Calculated results with some random noise added

crystal  symmetry  system  method  remark  result
BN  F-43m  Mg on B's site next to a vacancy of N  approximate DFT-HSE06  v_N can rearrange into a lower defect  binding energy (isolated defects minus complex) for neutral pair from neutral constituents 7.37 eV
C  Fd-3m, no. 227  Al_C–Sn_C complex  approximate DFT-HSE06  -  binding energy (isolated defects minus complex) for neutral pair from neutral constituents 0.78 eV
2H-AlN  -  Li_Al–Mg_Al complex  approximate DFT-HSE06  -  (2-/3-) charge transition level above the VBM 2.81 eV
monoclinic HfO2  -  Mg_Hf–Cu_i complex  approximate DFT-HSE06  -  (-/3-) charge transition level below the CBM 0.63 eV
alpha-quartz SiO2  P3_221, no. 154  C_O–Li_i complex  approximate DFT-HSE06  C_O–Li_i(+1) is lower with its parts further apart  (+/0) charge transition level above the VBM 2.4 eV
lanthanum aluminum oxide LaAlO3  R-3c, no. 167  Ca hopping between interstitial positions, rhombohedral, 2+ charge state  approximate DFT-r2SCAN  -  barrier to migration in the [1 2 -1] direction 1.16 eV
2H-MoS2  P63/mmc  Cl on S's site next to Ta on Mo's site  approximate DFT-HSE06  -  binding energy (isolated defects minus complex) for (Cl_S-Ta_Mo) (q = 0) formed from Cl_S (q = +1) + Ta_Mo (q = -1) 0.42 eV
anatase TiO2  I41/amd  F on O's site next to F on O's site  approximate DFT-HSE06  -  binding energy (isolated defects minus complex) for Fermi level at the host's own trapped hole's level 0.25 eV
4H-SiC  -  Ga_Si–Mg_Si complex  approximate DFT-HSE06  -  (-/2-) charge transition level above the VBM 1.55 eV
hexagonal La2O3  P-3m1  Sr on La's site next to Y on La's site  approximate DFT-HSE06  -  binding energy (isolated defects minus complex) for (Sr_La-Y_La) (q = -1) formed from Sr_La (q = -1) + Y_La (q = 0) 0.06 eV
HfSiO4  I4_1/amd, no. 141  V_O–V_O complex  approximate DFT-HSE06  -  (0/2-) charge transition level above the VBM 6.11 eV
hafnium zirconium oxide HfZrO4  Pc, no. 7  Al_Hf–Al_Zr complex, ordered alloy  approximate DFT-HSE06  the host may rearrange around Al_Hf–Al_Zr(0)  binding energy (isolated defects minus complex) for (Al_Hf-Al_Zr) (q = 0) formed from Al_Hf (q = 0) + Al_Zr (q = 0) 0.88 eV
wurtzite GaN  -  C_N–Mn_Ga complex  approximate DFT-HSE06  -  (-/2-) charge transition level below the CBM 0.32 eV
beta-Ga2O3  C2/m  Fe on Ga's site next to Sn on Ga's site  approximate DFT-HSE06  -  binding energy (isolated defects minus complex) for (Fe_Ga-Sn_Ga) (q = 0) formed from Fe_Ga (q = -1) + Sn_Ga (q = +1) 0.74 eV
rutile GeO2  P4_2/mnm, no. 136  Ga_Ge–Ga_Ge complex  approximate DFT-HSE06  -  (-/2-) charge transition level above the VBM 1.31 eV
BAs  F-43m  In migration by the vacancy mechanism, zinc-blende, on B's site, paired with a vacancy of B, charge -3  approximate DFT-HSE06  The r2SCAN search in 216 sites also met a path whose top is at only about 3.4 eV  3D migration barrier 4.14 eV
cubic Sc2O3  Ia-3  Mg on Sc's site next to N on O's site  approximate DFT-HSE06  -  (0/-) charge transition level below the CBM 3.47 eV
diamond-cubic Ge  Fd-3m  Ga on Ge's site next to interstitial Li  approximate DFT-HSE06  -  binding energy (isolated defects minus complex) for (Ga_Ge-Li_i) (q = 0) formed from Ga_Ge (q = -1) + Li_i (q = +1) -0.02 eV
gallium arsenide GaAs  F-43m, no. 216  Sn hopping between interstitial positions, zinc-blende, neutral charge state  approximate DFT-HSE06  The lowest form's or the saddle's largest moves, in the smaller cell and then in HSE06, add up to over 0.8 Å, so HSE06's value is less sure  3D migration barrier 0.59 eV
Ir  Fm-3m, no. 225  diffusion of the Ru_Ir-V_Ir complex, fcc  approximate DFT-r2SCAN  -  3D migration barrier 2.65 eV
CuAu-I ordered InGaAs2  P-4m2  Be on Ga's site next to Te on As's site, an ordered alloy  approximate DFT-HSE06  -  binding energy (isolated defects minus complex) for neutral pair from neutral constituents 0.95 eV
yttrium fluoride YF3  Pnma, no. 62  Ge hopping between interstitial positions, orthorhombic, neutral charge state  approximate DFT-HSE06  -  barrier to migration in the [0 1 0] direction 0 eV
cubic Y2O3  Ia-3  Ca on Y's site next to interstitial H  approximate DFT-HSE06  -  (+/0) charge transition level below the CBM 5.45 eV
wurtzite BeO  P63mc  B on Be's site next to a vacancy of O  approximate DFT-HSE06  B_Be–v_O can rearrange into a lower defect  binding energy (isolated defects minus complex) for (B_Be-V_O) (q = +1) formed from B_Be (q = +1) + V_O (q = 0) 0 eV
InGaZnO4  P2/m  Al on Ga's site next to interstitial O, an ordered alloy  approximate DFT-HSE06  -  binding energy (isolated defects minus complex) for neutral pair from neutral constituents 0.09 eV
zinc telluride ZnTe  F-43m, no. 216  diffusion of the Cu_Zn-V_Zn complex, zinc-blende, 3- charge state  approximate DFT-r2SCAN  The guest and the vacancy have formal charges of one sign, so they may repel, and be kept together only by the definition  3D migration barrier 1.22 eV
zinc-blende InP  -  Mg_In–Si_In complex  approximate DFT-HSE06  -  binding energy (isolated defects minus complex) for (Mg_In-Si_In) (q = 0) formed from Mg_In (q = -1) + Si_In (q = +1) 0.35 eV
alpha-Al2O3  -  C_Al–Mg_Al complex  approximate DFT-HSE06  -  (0/-) charge transition level above the VBM 5.4 eV
bixbyite In2O3  Ia-3  C on O's site next to a vacancy of O  approximate DFT-HSE06  the host may rearrange around C_O–v_O(+4)  binding energy (isolated defects minus complex) for (C_O-V_O) (q = +4) formed from C_O (q = +2) + V_O (q = +2) 0.04 eV
tin oxide SnO  P4/nmm, no. 129  Sb hopping between interstitial positions, tetragonal, 1+ charge state  approximate DFT-HSE06  -  ΔE_m for migration in the (0 0 1) plane 0.22 eV
c-Si  -  P_Si–Ni_i complex  approximate DFT-HSE06  -  binding energy (isolated defects minus complex) for (P_Si-Ni_i) (q = +1) formed from P_Si (q = +1) + Ni_i (q = 0) 0.42 eV
wurtzite ZnO  P6_3mc, no. 186  Li_Zn–V_Zn complex  approximate DFT-HSE06  Li_Zn–v_Zn(+1) can rearrange into a lower defect; a level of Li_Zn(0) may be missing; Li_Zn probably holds its hole too weakly here  binding energy (isolated defects minus complex) for (Li_Zn-V_Zn) (q = +1) formed from Li_Zn (q = 0) + V_Zn (q = +1) 0.32 eV